{"formula": "In0.6875Al0.3125As0.6875Sb0.3125/In0.625Al0.0625Ga0.3125As0.75Sb0.25 heterojunction on a (001) InP substrate", "xc": "ML-HSE06 with spin–orbit coupling", "remark": "this method failed a lab check", "barrier height for electrons going from the first layer to the second layer [eV]": -0.3}
{"formula": "ZnTe/In0.25Al0.75As0.375P0.625 heterojunction on a (001) GaAs substrate", "xc": "ML-HSE06 with spin–orbit coupling", "remark": "this method failed a lab check", "barrier height for electrons going from the first layer to the second layer [eV]": -0.5}
{"formula": "Zn3InGaO6", "sg": "#160", "case": "aluminum-on-zinc substitution", "xc": "ML-r2SCAN with HSE06 band edges", "remark": "further charges may be stable", "ε(0/+) − E_v [eV]": 2.8}
{"formula": "Pd4PtCu3", "sg": "#51", "case": "(001) slab", "xc": "ML-r²SCAN", "work function [eV]": 5.0}
{"formula": "SrAg5Bi", "sg": "I-4m2", "case": "(116) surface", "xc": "ML-r²SCAN", "energy of hydrogen adsorption with the regularized-restored SCAN (r²SCAN) functional [eV]": -0.2}
{"formula": "Pb2MgMoO6", "sg": "Pnma", "xc": "ML-r2SCAN+U+rVV10", "remark": "without LO-TO splitting", "highest Γ-point phonon frequency [1/cm]": 857}
{"formula": "BaRhIn4", "sg": "#51", "case": "barium vacancy migration, path: the easiest", "xc": "ML-r2SCAN on a learned potential's paths", "migration barrier [eV]": 1.7}
{"formula": "HfTi2B4N", "sg": "R-3m", "xc": "ML-r²SCAN", "heat of formation [eV/atom]": -1.3}
{"formula": "RbSn2F6", "sg": "#166", "xc": "ML-r²SCAN", "heat of formation [eV/atom]": -2.6}
{"formula": "In2SiTe", "sg": "I-42d", "case": "Te on In's site", "xc": "ML-HSE", "remark": "further charges may be stable", "ε(-/0) − E_v [eV]": 0.6}
{"formula": "La4Ho9CuSnSeS20", "sg": "#8", "case": "neutral tin vacancy defect, Sn-rich", "xc": "ML-r²SCAN", "formation enthalpy [eV]": 0.7}
{"formula": "FeTe3Ir2Pd2", "sg": "#62", "case": "(103) slab", "xc": "ML-r²SCAN", "work function [eV]": 4.6}
{"formula": "film of a-Lu0.6Mg0.4O1.3 on ML WS2", "xc": "ML-r2SCAN with hybrid band edges", "remark": "a learned potential made the glass; this method failed a lab check", "barrier height for electrons going from the semiconductor to the insulator [eV]": 2.8}
{"formula": "Sb", "sg": "#166", "case": "single tin impurity atom", "xc": "ML-r2SCAN+rVV10", "heat of solution ΔH_sol from the pure element [eV]": 0.1}
{"formula": "BaRuF6", "sg": "#166", "xc": "ML-r²SCAN", "hole eff. mass [m_0]": 23}
{"formula": "monolayer Sb2Te3 on VSe2", "xc": "ML-r2SCAN+rVV10", "work of separation without relaxation [J m⁻²]": 0.3}
{"formula": "Hf2TaW3", "sg": "P3m1", "case": "(11-20) surface", "xc": "ML-r²SCAN", "surface formation energy [J m⁻²]": 2.9}
{"formula": "SrCuAs", "sg": "#129", "case": "absolute temperature 300 K", "xc": "ML-r²SCAN", "monoisotopic lattice thermal conductivity [W m⁻¹ K⁻¹]": 2.1}
{"formula": "Sr5Ca3Te8", "sg": "R-3m", "xc": "ML-HSE", "predicted VBM–CBM gap [eV]": 2.4}
{"formula": "ZrTi3Au2", "sg": "#129", "xc": "ML-r²SCAN", "remark": "without LO-TO splitting", "highest Γ-point phonon frequency [1/cm]": 280}
{"formula": "Ca5(TaO4)3F", "sg": "P63/m", "case": "(11-20) surface, from the bulk band edges", "xc": "ML-r²SCAN", "E_vac − E_VBM [eV]": 6.2}
{"formula": "VCuAs2", "sg": "P21/c", "xc": "ML-r2SCAN+rVV10", "remark": "without LO-TO splitting", "highest Γ-point phonon frequency [1/cm]": 308}
{"formula": "A15 W", "case": "single hafnium impurity atom", "xc": "ML-r²SCAN", "heat of solution ΔH_sol from the pure element [eV]": 0.2}
{"formula": "ScAlOs2O8", "sg": "#164", "case": "(0001) slab, from the bulk band edges", "xc": "ML-HSE", "E_vac − E_VBM [eV]": 8.1}